potassium sodium zirconium telluride (K₃NaZr₂Te₆) [C2/m], (201̄) surface plane / ML-r²SCAN+rVV10 / ionization potential (IP) 3.84 eV
radium scandium oxide (Ra₂Sc₂O₅) [P4/mmm], (102) surface plane / ML-DFT (r2SCAN) / ionization potential (IP) 3.99 eV
silver cadmium gallium telluride (AgCd₂GaTe₄) [I4̄2m], (102) surface plane / ML-r²SCAN+rVV10 / ionization potential (IP) 5.39 eV
bismuth titanium tin oxide (Bi₂Ti₅Sn₁₇O₄₈) [P1], (321) surface plane / ML-DFT (r2SCAN) / ionization potential (IP) 6.89 eV